# Output of a DFT surrogate for materials that may not exist (not first-principles results)

BaNi2Pd3 (P6/mmm); ML-r²SCAN; imaginary part of the dielectric constant due to interband transitions at 2 eV: 20
Ta$_{3}$Tl$_{2}$VSbPd$_{9}$ (Cm, no. 8); ML-r²SCAN; imaginary part of the dielectric constant due to interband transitions at 2 eV: 23
Sr6Pt5Ga (Cmmm); ML-r²SCAN; imaginary part of the dielectric constant due to interband transitions at 2 eV: 14
PAu5Y2 (Pbam); ML-r²SCAN; imaginary part of the dielectric constant due to interband transitions at 2 eV: 17
Hf$_{4}$Sr$_{2}$As$_{5}$ (P2/m, no. 10); ML-r²SCAN; imaginary part of the dielectric constant due to interband transitions at 2 eV: 11
HfRhGa (Pnma); ML-r²SCAN; imaginary part of the dielectric constant due to interband transitions at 2 eV: 18
LaCuB15Pd2PtW (P4/mmm); ML-r²SCAN; imaginary part of the dielectric constant due to interband transitions at 2 eV: 15
ErAlGe (Cmcm, no. 63); ML-r²SCAN; imaginary part of the dielectric constant due to interband transitions at 2 eV: 24
Y$_{3}$S$_{3}$ZnIrCu (P-6, no. 174); ML-r²SCAN; imaginary part of the dielectric constant due to interband transitions at 2 eV: 8
Sc$_{5}$HfAs$_{6}$ (C2/m, no. 12); ML-r²SCAN; imaginary part of the dielectric constant due to interband transitions at 2 eV: 13
Ba4Bi3SnO12 (R-3); ML-r²SCAN; imaginary part of the dielectric constant due to interband transitions at 2 eV: 0.8
Fe$_{4}$CoIrSi$_{2}$ (P-4m2, no. 115); ML-r²SCAN; imaginary part of the dielectric constant due to interband transitions at 2 eV: 28
MgCuAs (F-43m, no. 216); ML-r²SCAN; imaginary part of the dielectric constant due to interband transitions at 2 eV: 6.5
Ge$_{2}$AsAt (R-3m, no. 166); ML-r2SCAN+rVV10; imaginary part of the dielectric constant due to interband transitions at 2 eV: 38
ScGa$_{6}$Cu$_{2}$ (Cmcm, no. 63); ML-r²SCAN; imaginary part of the dielectric constant due to interband transitions at 2 eV: 34
HoMg2Ag (I4/mmm); ML-r²SCAN; imaginary part of the dielectric constant due to interband transitions at 2 eV: 14
ScHf$_{2}$Mn (Pnma, no. 62); ML-r²SCAN; imaginary part of the dielectric constant due to interband transitions at 2 eV: 22
Ba$_{2}$Ag$_{3}$ZnAl$_{4}$ (P-4m2, no. 115); ML-r²SCAN; imaginary part of the dielectric constant due to interband transitions at 2 eV: 15
Li$_{3}$Zr$_{3}$Se$_{2}$S$_{4}$ (R-3m, no. 166); ML-r²SCAN; imaginary part of the dielectric constant due to interband transitions at 2 eV: 1.2
Ti$_{3}$WPt$_{4}$ (Pm-3m, no. 221); ML-r²SCAN; imaginary part of the dielectric constant due to interband transitions at 2 eV: 24
Al$_{3}$Ni$_{3}$Pd$_{2}$ (Immm, no. 71); ML-r²SCAN; imaginary part of the dielectric constant due to interband transitions at 2 eV: 13
MgZr2N (P63/mmc); ML-r²SCAN; imaginary part of the dielectric constant due to interband transitions at 2 eV: 15
La$_{2}$ScGa (P4/mmm, no. 123); ML-r²SCAN; imaginary part of the dielectric constant due to interband transitions at 2 eV: 22
Rh$_{5}$Cu$_{4}$Al (P4/mmm, no. 123); ML-r²SCAN; imaginary part of the dielectric constant due to interband transitions at 2 eV: 16
BaRhMgIn (R3m, no. 160); ML-r²SCAN; imaginary part of the dielectric constant due to interband transitions at 2 eV: 12
CuGdTaS$_{4}$ (Imma, no. 74); ML-r²SCAN; imaginary part of the dielectric constant due to interband transitions at 2 eV: 7
Sc$_{3}$HfZr$_{3}$ (P6$_{3}$/m, no. 176); ML-r²SCAN; imaginary part of the dielectric constant due to interband transitions at 2 eV: 25
Ru$_{6}$RhAu (Pm-3, no. 200); ML-r²SCAN; imaginary part of the dielectric constant due to interband transitions at 2 eV: 39
Sc4AgZn3 (R-3m); ML-r²SCAN; imaginary part of the dielectric constant due to interband transitions at 2 eV: 14
LaGdGe2 (I41/amd); ML-r²SCAN; imaginary part of the dielectric constant due to interband transitions at 2 eV: 16
Nb$_{8}$Ga$_{3}$N$_{4}$ (P-6m2, no. 187); ML-r²SCAN; imaginary part of the dielectric constant due to interband transitions at 2 eV: 24
GeAlIrPt (Pmmm); ML-r²SCAN; imaginary part of the dielectric constant due to interband transitions at 2 eV: 17